Estimates from a network trained on simulations

## Eu₅O₁₂Pu₂ (space group C2/m, monoclinic)
ML-PBEsol+U results
remark: without LO-TO splitting
maximum zone-center phonon frequency (no LO-TO splitting): 611 cm^-1

## Bi₃InO₆ (space group Ia-3, cubic)
ML-r²SCAN results
electron effective mass m*: 0.94 m0

## NdGa₂(0001) on CoF₂(100), lattice match 4
ML-r2SCAN+rVV10 with HSE06 band edges results
remark: this method failed a lab check; 4f levels left out
Schottky barrier height for electrons: 2.05 eV

## Nb₃Se₂ (space group P-3m1, trigonal)
ML-r²SCAN results
ΔHf: -0.62 eV per atom